Estimates, from a fitted model

# ML-estimated Debye temperature [kelvin]; ML-estimated Young modulus [GPa]; ML-estimated shear modulus [gigapascals]; ML-estimated bulk modulus [GPa]
Eu3GaAs3 230, 74, 30, 49.6
Cs2NbS8P2 180, 22, 9, 14.6
La2Ru0.12Co2.88 180, 45, 16, 66
ErPd4Al8 410, 180, 68, 129
Al0.58Co1.42 440, 190, 70, 164
DyNaSO 350, 110, 43, 69
CrSeBr 210, 41, 17, 19.3
HfCuO2 350, 150, 58, 160
Ta2V2.24Si1.76 430, 310, 120, 210
Ba0.04Sr0.96 140, 14, 5.6, 12.0
Nd3ZrSb5 240, 100, 39, 71
BaNi2Al9 430, 130, 50, 80
TmSiZn 350, 150, 59, 90
BaLiTe 190, 44, 18, 29.2
SrNi2 (Fd-3m) 250, 80, 32, 85
Re4Os2O 390, 440, 170, 378
Hf3Ni4Sn4 330, 170, 67, 132
SrCuSi3 450, 130, 50, 82
LaSr0.9Ba0.1NiO4 (I4/mmm) 400, 160, 63, 133
Si11Sn2 470, 130, 53, 85
LuRuSn 260, 150, 59, 122
Al2Si 450, 90, 35, 77
MoTe1.65Se0.35 210, 71, 29, 41.2
CaNi9Pt2 360, 200, 74, 174